None of the values below was calculated or measured; each is a machine-learned estimate of what the named method would yield. Some random noise has been added.

In the case of Re on Ge's site next to Y on Si's site in zinc-blende SiGe (F-43m, an ordered alloy), the binding energy of the complex (neutral pair from neutral constituents, positive means attraction) from ML-estimated HSE06 is 2.0 eV.
For the In (101)/Al2O3 (100) (β-gallia structure) interface after the addition of zirconium at a dose of 9.2e14 cm^-2 (remark: this method failed a lab check: a work of adhesion's change between two substrates), the work of separation (relaxed separated slabs minus the joined interface, per unit area, with the impurity on its preferred side) expected from ML-estimated r²SCAN+rVV10 is about 1.18 J m⁻².
Going by ML-estimated r2SCAN, the best-site segregation energy for one fluorine atom in an interstitial position at the interface that Si (111) forms with Pt (fcc) (remark: an idealized interface) should be -1.2 eV.
Turning to an interstitial hafnium atom at the buried interface of amorphous Tm0.7Al0.3O0.91N0.39-covered SiGe3 (001) (remark: an idealized interface; a learned potential made the glass), the ML-estimated r2SCAN segregation energy (best interface site versus semiconductor bulk, negative values favour pile-up) amounts to -7.9 eV.
[ML-estimated r2SCAN] The relaxed work of separation for the Ni (111)/WO3 (010) (monoclinic tungsten trioxide type) junction incorporating 1.4e15 fluorine atoms per square centimetre (remark: not checked against measurements) is 0.0 J m⁻².
What does ML-estimated HSE06 give for the binding energy (neutral pair from neutral constituents, positive means attraction) of the boron–iron complex (B_i–Fe_Ge) in zinc-blende Si0.5Ge0.5 (atomically ordered alloy)? about 3.0 eV.
What does ML-estimated HSE06 give for the pair binding energy for neutral defects (energy cost of separating the pair) of interstitial C next to interstitial Zr in wurtzite ZnO (P63mc)? 2.44 eV.
